HfMgO6Te (P-31c), (10-11) surface plane by ML-PBEsol -> γ_surf 0.99 J/m^2